Estimates, from a fitted model

Columns: ML-estimated static relative permittivity; ML-estimated shear modulus [gigapascals]; ML-estimated band gap [eV]; ML-estimated coefficient of thermal conductivity [W/m·K]
Ba5Bi2MgMoO12 31.7 43.9 2.56 1.09
Co2FeNbO6 20.5 64 1.73 3.40
Rb8YbHPb2O7 10.6 12.0 2.23 0.83
Zn0.2Ca0.8O 12.7 70 5.29 4.81
Sr2LaSbO6 (R-3) 18.0 58 4.08 2.09
KLu2B3O8 9.0 44.8 5.93 3.18
NdMoHO5 12.5 32.3 3.56 1.68
Sr3Lu6WO15 19.4 73 3.85 1.92
Ge7Mn2Nb6O25 24.2 52 1.98 1.99
Ba5Fe12Se3O29 14.8 32.8 2.13 2.59
Si0.17Ge0.83 14.7 54 0.89 18.1
BaZrO4 17.4 53 4.15 2.29
Cs2SbF5 7.2 8.9 5.52 0.68
K2Rb4Be2O5 9.0 13.7 3.59 1.09
Sc0.98Yb0.02BO3 12.8 81 5.92 20.5
Mg0.69Zn0.31O 12.4 104 5.48 7.1